* LiTaO3 (R3c), W on Ta's site: an ML model of the study of a defect (r2SCAN, against HSE06's band edges) (remark: further charges may be stable) defect's formation energy in mid-gap, under the growth that favours it -0.71 eV